## glassy C67Si33 (2.368 g/cm3)
ML-r2SCAN+rVV10 results
remark: a learned potential made the glass
formation energy E_f: 0.52 eV/atom

## glassy Zr35As30Se35
ML-r2SCAN+rVV10 results
remark: a learned potential made the glass
formation energy E_f: -1.00 eV/atom

## glassy B54Si26N20 (2.681 g/cm3)
ML-r2SCAN+rVV10 results
remark: a learned potential made the glass
formation energy E_f: -0.14 eV/atom

## glassy Si35Mo48C17 (2.346 g/cm3)
ML-r2SCAN+rVV10 results
remark: a learned potential made the glass
formation energy E_f: 0.16 eV/atom

## glassy 45HfO2–35SrO–20ZnO (mol%)
ML-r2SCAN+rVV10 results
remark: a learned potential made the glass
formation energy E_f: -3.23 eV/atom

## amorphous Ge19S69Se12
ML-r2SCAN+rVV10 results
remark: a learned potential made the glass
formation energy E_f: -0.10 eV/atom

## amorphous Fe51Ni21Ti28
ML-DFT (r2SCAN) results
remark: a learned potential made the glass
formation energy E_f: -0.06 eV/atom

## amorphous Ta58Co42 oxide
ML-r2SCAN+rVV10 results
remark: a learned potential made the glass
formation energy E_f: -2.66 eV/atom

## glassy 72.6SrO–27.4La2O3 (mol%)
ML-r2SCAN+rVV10 results
remark: a learned potential made the glass
formation energy E_f: -3.22 eV/atom

## amorphous Ta48Ti19W19Ge14 oxide
ML-r2SCAN+rVV10 results
remark: a learned potential made the glass
formation energy E_f: -2.73 eV/atom

## glassy 70BaO–30WO3 (mol%)
ML-r2SCAN+rVV10 results
remark: a learned potential made the glass
formation energy E_f: -2.90 eV/atom

## amorphous Al44Zn23Sn19Fe14 oxide
ML-r2SCAN+rVV10 results
remark: a learned potential made the glass
formation energy E_f: -2.41 eV/atom